ML-r2SCAN gives Rb2LaBiSe4 (space group P2/m) a valence-band hole effective mass of 1.15 m_e.
ML-r2SCAN+rVV10 predicts that Na3TcBr7 (space group Cm) has a valence-band hole effective mass of 6.0 m_e.
ML-r2SCAN, averaged at 300 K, over all directions gives Sc2Si2Bi2S2O9 (space group C2/m) an average effective mass of holes of 2.08 m_e.
ML-r2SCAN gives La3(TeO6)(BO3) (space group P63) a valence-band hole effective mass of 8.4 m_e.
ML-r2SCAN+rVV10 predicts that Bi2TeOI2 (space group Pm) has a valence-band hole effective mass of 0.96 m_e.
ML-r2SCAN+rVV10 predicts that OsTe2Br12 (space group Fdd2) has a valence-band hole effective mass of 6.6 m_e.
ML-r2SCAN+rVV10 predicts that BaYAlS4 (space group P21/m) has a valence-band hole effective mass of 0.80 m_e.
ML-HSE06 with spin-orbit coupling where it matters, averaged at 300 K, over all directions predicts that Sr2Al4SeTe7 (space group C2) (carriers: holes) has an average hole effective mass (HSE06) of 0.68 m_e.